## Tb6IrSe5 (space group C2/m), (010) surface
ML-r²SCAN results
γ_surf: 0.85 J m-2

## cubic Cs₁₃Sb₂Cl₃O₉ (space group Fd-3m, #227)
ML-r²SCAN+rVV10 results
estimated energy band gap: 0.47 eV

## amorphous Sb15Si27Te58
ML-r²SCAN with HSE06's shift results
remark: a learned potential made the glass; this method failed a lab check
estimated Tauc gap energy E_T: 1.04 eV

## Ti–Hf–Ge–O glass (14.7 at.% Ti, 9.7 at.% Hf, 9 at.% Ge and 66.7 at.% O)
ML-r²SCAN+rVV10 results
remark: a learned potential made the glass
elastic modulus: 108 GPa

## cubic Os₃Sn₇ (space group Im-3m, #229)
ML-r²SCAN results
ΔH_f: 0.10 eV per atom

## Sb2O2Ta (space group I4/mmm)
ML-HSE06 results
estimated energy band gap: 0.00 eV

## monoclinic In₁₂Ga₆Se₇O₁₄ (space group P2₁, #4)
ML-HSE06 results
ε_∞: 5.78

## monoclinic Sn₂TeSe (space group P2₁/m, #11)
ML-r²SCAN results
incompressibility: 22.7 GPa

## Si–Ba–Al–O glass (22.8 at.% Si, 12.5 at.% Ba, 2.7 at.% Al and 62 at.% O)
ML-r²SCAN with HSE06's shift results
remark: a learned potential made the glass; this method failed a lab check
estimated Tauc gap energy E_T: 6.17 eV

## B1 HoS (100)/Rh2O3(II)-type Ga₂O₃ (100)
ML-r²SCAN+rVV10 with HSE06 band edges results
remark: this method failed a lab check; 4f levels left out
electron barrier height: -0.15 eV

## C-terminated tungsten carbide-type WC (0001) with a Nb (110) overlayer
ML-r²SCAN+rVV10 results
remark: this method failed a lab check
ideal work of separation: 6.59 J m-2

## orthorhombic HfV₂O₆ (space group Pbcn, #60), (110) face
ML-r²SCAN results
ionization potential: 5.38 eV

## cubic ZnCrO₄ (space group F-43m, #216), (110) face
ML-r²SCAN+rVV10 results
ionization potential: 8.30 eV

## Ta–B–O glass (22.6 at.% Ta, 8.4 at.% B and 69 at.% O)
ML-r²SCAN+rVV10 results
remark: a learned potential made the glass
density (d): 6.36 g/cm³

## crystalline Zn₃MoC₄/amorphous HfO₂, with 4.5 interfacial O atoms per nm²
ML-r²SCAN results
remark: a learned potential made the glass
ideal work of separation with unrelaxed surfaces: 3.04 J m-2

## hexagonal Zn (10-10)/monoclinic TaON (11-1)
ML-r²SCAN+rVV10 with HSE06 band edges results
remark: this method failed a lab check
electron barrier height: 0.28 eV

## orthorhombic Sc₂TiO₅ (space group Cmc2₁, #36), point defect V_Sc
ML-r²SCAN with HSE06 band edges results
remark: further charges may be stable
trap level E_t − E_v (+/0): 1.39 eV

## Cm AlGa3N4(010) [wurtzite (11-20)] on C2/c Ta2O5(100)
ML-r²SCAN+rVV10 results
remark: this method failed a lab check
ideal work of separation: 2.41 J m-2

## InAs₁₋ₓPₓ (x = 0.625)/InₓAl₁₋ₓAs (x = 0.5) heterostructure (substrate: InAs₀.₃₁₂₅P₀.₆₈₇₅(001))
ML-HSE06 + spin-orbit coupling results
remark: this method failed a lab check
valence band lineup (InAs₀.₃₇₅P₀.₆₂₅ measured from In₀.₅Al₀.₅As): 0.00 eV

## Tb4Nb6Co7Ge12 (space group I-43m)
ML-r²SCAN results
electron-phonon resistivity at 300 K: 181 μΩ-cm

## SrNb2O6 (space group C2/m)
ML-r²SCAN results
m_h*: 2.39 mₑ

## SiAsS glass (atomic ratio Si:As:S = 11:15:74)
an ML model of a learned potential results
mass per unit volume: 2.18 g/cm³

## orthorhombic La₅YO₆Te₃ (space group Imm2, #44), temperature: 300
ML-r²SCAN results
average LTC at 300 K excluding isotope scattering, from r2SCAN Boltzmann transport calculations: 4.2 W m-1 K-1

## orthorhombic ZnTe₂Mo₂SeO₁₄ (space group C222, #21)
ML-rev-vdW-DF2 results
ΔH_f: -1.41 eV per atom

## rhombohedral Ti₄MnNbSnO₁₃ (space group R3, #146), at T = 300 K
ML-r²SCAN+U results
κ_L (isotopically pure): 3.8 W m-1 K-1

## rhombohedral SnTa(AsO₄)₃ (space group R-3, #148), (01-12) face
ML-r²SCAN results
ionization potential: 8.42 eV

## defect wurtzite C₂HN₃
ML-HSE06 results
ε_∞: 4.56

## rhombohedral Ag₈ZrO₆ (space group R-3, #148)
ML-r²SCAN results
G: 14.1 GPa

## monoclinic (SeF₆)(F₂) (space group C2/c, #15), (010) face
ML-r²SCAN results
γ_surf: 0.03 J m-2

## tetragonal MgAl₂GeN₄ (space group I-4, #82)
ML-r²SCAN results
estimated energy band gap: 3.73 eV

## orthorhombic CuTiO₃ (space group Ibca, #73)
ML-r²SCAN+U results
m_h*: 4.9 mₑ

## monolayer BiOBr/TaS₂ interface
ML-r²SCAN+rVV10 results
work of separation without relaxation: 0.23 J m-2